According to ML-r2SCAN+U, Co₂TaAsO₆ [#44] has an electron band mass of 2.1 m0. At the ML-DFT-r2SCAN level, Zr₄ThO₁₀ [#87] shows an electron band mass of 1.5 m0. According to ML-r2SCAN+rVV10, La4O4ICl3 [P4mm] has an electron band mass of 1.0 m0. According to ML-r2SCAN+rVV10, Er₆CoI₁₀ [#2] has an electron band mass of 8 m0. At the ML-DFT-r2SCAN level, Cs₃RbCd₂Sn₂ [#6] shows an electron band mass of 0.7 m0. At the ML-r2SCAN+rVV10 level, CuC₂O₂N₂H₁₀Cl₂ [#44] shows an electron band mass of 16 m0. At the ML-r2SCAN+U level, Li3MnNi(PO4)2F2 [P-1] shows an electron band mass of 8 m0. At the ML-DFT-r2SCAN level, RbCr(CO₃)₂ [#148] shows an electron band mass of 4 m0. According to ML-DFT-r2SCAN, BaZrWO₆ [#163] has an electron band mass of 3 m0. At the ML-DFT-r2SCAN level, Cu2MgTiO4 [P2/c] shows an electron band mass of 1.6 m0. At the ML-r2SCAN+rVV10 level, C₆H₈CdN₆O₆ [#187] shows an electron band mass of 8 m0. At the ML-r2SCAN+rVV10 level, ScIn₂GaS₆ [#15] shows an electron band mass of 0.8 m0. According to ML-r2SCAN+U, Ba3U2VO9 [P-3m1] has an electron band mass of 4 m0. According to ML-DFT-r2SCAN, AgAlTeSe [#9] has an electron band mass of 0.16 m0. According to ML-r2SCAN+U, CeCr(BO3)2 [R-3] has an electron band mass of 4 m0. According to ML-DFT-r2SCAN, BaAu₂F₈ [#14] has an electron band mass of 6 m0. According to ML-r2SCAN+U, NaCeTi₂O₆ [#31] has an electron band mass of 1.0 m0. According to ML-r2SCAN+rVV10, C₁₂H₁₀Sr₂O₆P₂ [#2] has an electron band mass of 4 m0. According to ML-DFT-r2SCAN, LiPGeS₅ [#15] has an electron band mass of 0.9 m0. According to ML-r2SCAN+U+rVV10, NaNp2VNCl14 [P31m] has an electron band mass of 18 m0. At the ML-r2SCAN+U level, Na6V6Cu6Au3O28 [P-4] shows an electron band mass of 11 m0. According to ML-DFT-r2SCAN, CaBeGe2N4 [I-4] has an electron band mass of 0.3 m0. At the ML-DFT-r2SCAN level, Li₆O₂(O₂) [#5] shows an electron band mass of 1.6 m0. At the ML-r2SCAN+rVV10 level, CsLi₂Br₂Cl [#63] shows an electron band mass of 0.4 m0.